Estimated by a model fitted to DFT

surrogate HSE06 run on monoclinic HfO2, one Cr atom in an interstitial position with F at a site normally held by O as its nearest neighbour finished: binding energy (positive if they attract) (F_O(+1) + Cr_i(0) → F_O–Cr_i(+1)) = 0.16 eV
estimated HSE06 run on Ge-I, extra, interstitial C atom next to interstitial H finished: binding energy (positive if they attract) (between neutral defects) = 2.31 eV
surrogate HSE06 run on alpha-Al2O3 (R-3c), Fe_Al-Y_Al complex finished: fixed-charge binding energy (q = +1) = 0.34 eV
estimated HSE06 run on quartz (SiO2) (P3221), substitutional C on the Si site next to substitutional Be on the Si site finished: binding energy (positive if they attract) (between neutral defects) = 1.17 eV
ML-r2SCAN run on BAs (F-43m), Cd migration by the vacancy mechanism, zinc-blende, on B's site, paired with a vacancy of B, charge 0 finished: rate-limiting migration barrier = 3.67 eV
surrogate HSE06 run on m-ZrO2, Ti at a Zr site beside Mn in place of one Zr atom (remark: shallow levels aren't counted) finished: thermodynamic +3/+2 level above the valence band = 0.17 eV
estimated HSE06 run on silicon, complex of N replacing a Si atom and a Cu_i interstitial finished: energy released by the reaction N_Si(-1) + Cu_i(+1) → N_Si–Cu_i(0) = 1.51 eV
surrogate r2SCAN run on ZrSiO4 (I41/amd), +2 state of S on the O site paired with a O vacancy, zircon-type finished: migration barrier = 2.34 eV
ML-estimated HSE06 run on cubic Y2O3 (Ia-3), complex of Al replacing an Y atom and substitutional Na on the Y sublattice finished: binding energy (positive if they attract) (Fermi level at the conduction band's bottom) = -0.09 eV
ML-estimated HSE06 run on 4H-SiC, Cl at a site normally held by C paired with F occupying one C site at nearest-neighbour distance (remark: shallow levels aren't counted) finished: +4/+3 thermodynamic level (from VBM) = 1.18 eV
ML-predicted HSE06 run on bulk 2H-WS2, complex of substitutional Cl on the S sublattice and Hf substituting for W finished: binding energy, neutral complex from neutral partners = 1.98 eV
estimated HSE06 run on wurtzite AlN, Y substituting for Al next to Fe occupying one Al site finished: pair binding energy for a Fermi level at mid-gap = 0.09 eV
estimated HSE06 run on wurtzite GaN, Be atom occupying a Ga site next to Ta substituting for Ga finished: complex binding energy for total charge 0 = 0.66 eV
ML-estimated HSE06 run on zircon-type HfSiO4, nearest-neighbour pair of C on the Hf sublattice and a single La atom replacing Hf finished: complex binding energy for total charge +2 = 1.26 eV
ML-estimated HSE06 run on InGaZnO4 (P2/m), V_In defect and S at a site normally held by O side by side, an ordered alloy (remark: shallow levels aren't counted) finished: transition level above valence band (+1/0) = 1.98 eV
ML-predicted HSE06 run on C (Fd-3m), first-neighbour pair formed by a single Fe interstitial and the Li interstitial finished: charge-conserving binding energy for Fe_i(0) + Li_i(+1) → Fe_i–Li_i(+1) = 1.34 eV
ML-predicted r2SCAN run on GaP (F-43m), Ta migration by the interstitial mechanism, zinc-blende, charge +2 finished: migration barrier = 1.79 eV
ML-predicted HSE06 run on wurtzite BeO (P63mc), B replacing a Be atom paired with Zr in place of one Be atom (remark: shallow levels aren't counted) finished: location of ε(+3/+2) above the valence band edge = 5.12 eV
estimated HSE06 run on β-Ga2O3, silicon substituting for gallium beside copper replacing a gallium atom finished: binding energy (positive if they attract) (Cu_Ga(0) + Si_Ga(+1) → Cu_Ga–Si_Ga(+1)) = 0.26 eV
estimated HSE06 run on rutile SnO2 (P42/mnm), one Lu atom in place of a host Sn atom with the Si_Sn substitutional defect as its nearest neighbour finished: binding energy with the Fermi level at mid-gap = 0.31 eV
estimated r2SCAN run on GaSb (F-43m), Ti migration by the vacancy mechanism, zinc-blende, on Ga's site, paired with a vacancy of Ga, charge +1 finished: migration enthalpy = 1.78 eV
ML-HSE06 run on HfZrO4 (Pc), B on Zr's site next to Sr on Hf's site, an ordered alloy finished: binding energy (attraction positive) for B_Zr(0) + Sr_Hf(0) → B_Zr–Sr_Hf(0) = 1.83 eV
ML-estimated r2SCAN run on GeO2 (P42/mnm), interstitial Nb diffusion, rutile, charge +2 finished: migration barrier = 1.86 eV
ML-HSE06 run on cubic InP (F-43m), F on P's site next to interstitial Na finished: neutral complex dissociation energy = 0.54 eV
ML-HSE06 run on ZB GaAs, complex of a Zr atom occupying a Ga site and a H interstitial (remark: shallow levels aren't counted) finished: ε(+2/0) measured down from the conduction band edge = 0.96 eV
estimated HSE06 run on tetragonal SrTiO3, titanium on the strontium site beside a Be_Ti substitution (remark: shallow levels aren't counted) finished: -1/-2 ionization level above the VBM = 3.34 eV
ML-predicted HSE06 run on hexagonal La2O3 (P-3m1), substitutional Ca on the La site in the first coordination shell of Ge substituting for La (remark: shallow levels aren't counted) finished: transition level for +1/0 relative to the VBM = 0.75 eV
surrogate HSE06 run on BN (F-43m), interstitial cobalt diffusion, zinc-blende, charge 0 finished: migration enthalpy = 0.7 eV
ML-estimated r2SCAN run on Mo, Mo-site B with an adjacent Mo vacancy, bcc finished: rate-limiting migration barrier = 1.36 eV